SrTe₂S₅ [Pbcn, orthorhombic], temperature: 300 K; ML-r2SCAN+U; percentage share of four-phonon interactions in the scattering of heat-conducting phonons 13.6
Ba₂CoTi₂O₇ [P4̄2₁m, tetragonal], temperature: 300 K; ML-r2SCAN+U; percentage share of four-phonon interactions in the scattering of heat-conducting phonons 6.9
CsLaHgO₃ [Cmcm, orthorhombic], temperature: 300 K; ML-r2SCAN+rVV10; percentage share of four-phonon interactions in the scattering of heat-conducting phonons 15.2
Rb₆MgS₄ [P6₃mc, hexagonal], temperature: 300 K; ML-r2SCAN meta-GGA; percentage share of four-phonon interactions in the scattering of heat-conducting phonons 8.2
Rb₃Dy₃Cd₁₃Te₁₇Se₂ [Cmcm, orthorhombic], temperature: 300 K; ML-r2SCAN+rVV10; percentage share of four-phonon interactions in the scattering of heat-conducting phonons 22.1
SrCa₃Lu₈O₁₆ [Pmc2₁, orthorhombic], temperature: 300 K; ML-r2SCAN meta-GGA; percentage share of four-phonon interactions in the scattering of heat-conducting phonons 10.7
Na2PdS3 [Fddd], at 300 K; ML-r2SCAN meta-GGA; percentage share of four-phonon interactions in the scattering of heat-conducting phonons 10.5
BeZn₂P₂ [Amm2, orthorhombic], temperature: 300 K; ML-r2SCAN meta-GGA; percentage share of four-phonon interactions in the scattering of heat-conducting phonons 16.0
MnO2 [Pbca], at 300 K; ML-r2SCAN meta-GGA; percentage share of four-phonon interactions in the scattering of heat-conducting phonons 1.98
NaCaFeF₆ [P2₁2₁2₁, orthorhombic], temperature: 300 K; ML-r2SCAN+U; percentage share of four-phonon interactions in the scattering of heat-conducting phonons 21.6
Ba3SrGa3CoF20 [P21/c], at 300 K; ML-r2SCAN+U; percentage share of four-phonon interactions in the scattering of heat-conducting phonons 13.7
La₂RhTiO₆ [P2₁/c, monoclinic], temperature: 300 K; ML-r2SCAN meta-GGA; percentage share of four-phonon interactions in the scattering of heat-conducting phonons 5.47